Machine-learning estimates, not calculations

At the estimated HSE06 level, Cl on N's site next to interstitial C in wurtzite GaN (P63mc) shows a complex binding energy for neutral defects (positive = bound) of 1.69 eV.
According to ML-HSE06, a Si–As defect pair (Si_Hf–As_O) in monoclinic hafnium(IV) oxide (P2_1/c, No. 14) has a complex binding energy for (As_O–Si_Hf)^{7+} formed from As_O^{7+} + Si_Hf^{0} (positive = bound) of 2.82 eV.
According to surrogate HSE06, a Zn–C defect pair (Zn_Ge–C_Ge) in diamond-cubic germanium has a complex binding energy for (C_Ge–Zn_Ge)^{2-} formed from C_Ge^{0} + Zn_Ge^{2-} (positive = bound) of 0.4 eV.
According to ML-HSE06, a Cr–Pt defect pair (Cr_i–Pt_Si) in diamond cubic elemental silicon has a complex binding energy for (Pt_Si–Cr_i)^{0} formed from Pt_Si^{-} + Cr_i^{+} (positive = bound) of 1.33 eV.
At the surrogate HSE06 level, a Be–Al defect pair (Be_C–Al_C) in 4H-carborundum (P6_3mc, No. 186) (remark: shallow levels aren't counted) shows a (−/2−) CTL above the VBM of 2.12 eV.
At the estimated r2SCAN level, S diffusing interstitially in α-quartz germanium(IV) oxide (2- charge state) shows a migration barrier of 0.48 eV.
According to estimated HSE06, Cu on Hf's site next to Na on Zr's site in HfZrO4 (Pc) (an ordered alloy) (remark: shallow levels aren't counted) has a (2−/3−) CTL above the VBM of 1.95 eV.
At the ML-estimated HSE06 level, a K–Cl defect pair (K_i–Cl_i) in monoclinic zirconium(IV) oxide shows a complex binding energy for Fermi energy at mid-gap (positive = bound) of 0.25 eV.
At the ML-HSE06 level, a Ga–Ta defect pair (Ga_i–Ta_Ga) in β-gallium sesquioxide (C2/m, No. 12) shows a complex binding energy for (Ta_Ga–Ga_i)^{5+} formed from Ta_Ga^{2+} + Ga_i^{3+} (positive = bound) of -1.68 eV.
According to estimated HSE06, a Li–I defect pair (Li_Si–I_O) in α-quartz silicon(IV) oxide has a complex binding energy for neutral defects (positive = bound) of 8.94 eV.
According to ML-predicted HSE06, F diffusing interstitially in θ-aluminum(III) oxide (1+ charge state) has a migration barrier of 1.93 eV.
At the surrogate HSE06 level, interstitial F next to interstitial Mn in wurtzite ZnO (P63mc) shows a complex binding energy for (F_i–Mn_i)^{2+} formed from F_i^{0} + Mn_i^{2+} (positive = bound) of 1.67 eV.
According to ML-estimated HSE06, B-vacancy-assisted migration of B-site Cu in zinc-blende BAs (+1 charge state) has a migration barrier of 3.03 eV.
At the ML-estimated r2SCAN level, Pd diffusing interstitially in zinc blende aluminium arsenide (neutral charge state) shows a migration barrier of 0.47 eV.
At the ML-estimated HSE06 level, a Fe–Bi defect pair (Fe_i–Bi_C) in cubic carbon (Fd-3m, No. 227) shows a complex binding energy for neutral defects (positive = bound) of 2.18 eV.
According to surrogate HSE06, Cl on S's site next to P on Mo's site in 2H-MoS2 (P63/mmc) (remark: shallow levels aren't counted) has a (0/−) CTL above the VBM of 1.36 eV.